MnSr$_{2}$O$_{4}$ (space group P4$_{1}$22)
functional: ML-r2SCAN
bulk modulus: 124 GPa

Cr$_{7}$GeBMo$_{2}$N (space group Pm)
functional: ML-r2SCAN
shear modulus: 125 GPa

Fe$_{12}$Sm$_{2}$P$_{7}$ (space group P$\bar{6}$)
functional: ML-r2SCAN
plasma frequency: 1.05 eV

HfTi/ZrO$_{2}$ interface, with 7 interfacial O atoms per nm²
functional: ML-r2SCAN
remark: a learned potential made the glass
unrelaxed work of separation: 3.56 J/m²